Within ML-r2SCAN+rVV10, AgBr6Sr2Tl (#146) is found to have an electron effective mass along the c axis of 0.5 m_0.
CoMnO10Si4 (#130) was studied in ML-r2SCAN+U, where its electron effective mass along the c axis equals 5 m_0.
Within ML-r2SCAN meta-GGA, BGd3MgS7 (#173) is found to have an electron effective mass along the c axis of 4 m_0.
Within ML-r2SCAN+U, Al2MnO8Te (#65) is found to have an electron effective mass along the c axis of 4 m_0.
O6PdSr2Zr (#123) was studied in ML-r2SCAN meta-GGA, where its electron effective mass along the c axis equals 1.3 m_0.
Ag2O6SiW (#146) was studied in ML-r2SCAN meta-GGA, where its electron effective mass along the c axis equals 2.0 m_0.
Cs16Li8Te3P6 (Immm) was studied in ML-r2SCAN+rVV10, where its electron effective mass along the c axis equals 0.4 m_0.
Within ML-r2SCAN meta-GGA, BaCdO8Se2 (#147) is found to have an electron effective mass along the c axis of 0.6 m_0.
F3HZn (#14) was studied in ML-r2SCAN meta-GGA, where its electron effective mass along the c axis equals 0.5 m_0.
AuRbSnTe3 (#72) was studied in ML-r2SCAN meta-GGA, where its electron effective mass along the c axis equals 0.4 m_0.
C5H9GdN2Te8 (#20) was studied in ML-r2SCAN+rVV10, where its electron effective mass along the c axis equals 1.2 m_0.
KNaSF6 (P-31c) was studied in ML-r2SCAN meta-GGA, where its electron effective mass along the c axis equals 4 m_0.
Within ML-r2SCAN meta-GGA, AuF6Ta (#148) is found to have an electron effective mass along the c axis of 0.9 m_0.
PdS35W18 (#156) was studied in ML-r2SCAN meta-GGA, where its electron effective mass along the c axis equals 5 m_0.
CsH5K2Mg (#62) was studied in ML-r2SCAN meta-GGA, where its electron effective mass along the c axis equals 0.9 m_0.
zircon-type EuO4V was studied in ML-r2SCAN meta-GGA, where its electron effective mass along the c axis equals 15 m_0.
Within ML-r2SCAN+U, CoF6NaSc (#163) is found to have an electron effective mass along the c axis of 48 m_0.
Cl4I2NbRb2 (#69) was studied in ML-r2SCAN+rVV10, where its electron effective mass along the c axis equals 1.5 m_0.
Within ML-r2SCAN+rVV10, HNRa2 (#166) is found to have an electron effective mass along the c axis of 0.5 m_0.
Within ML-r2SCAN+rVV10, C6H16Cu2F4N2O6Rh2 (#14) is found to have an electron effective mass along the c axis of 16 m_0.
Cr5MoN2O20Rb (#14) was studied in ML-r2SCAN+U, where its electron effective mass along the c axis equals 13 m_0.
Within ML-r2SCAN meta-GGA, BaO17Sb4Ti3 (#2) is found to have an electron effective mass along the c axis of 1.7 m_0.
Within ML-r2SCAN+rVV10, CsCuNa2S2 (#58) is found to have an electron effective mass along the c axis of 0.4 m_0.
Within ML-r2SCAN meta-GGA, BeH5Rb3 (#140) is found to have an electron effective mass along the c axis of 0.9 m_0.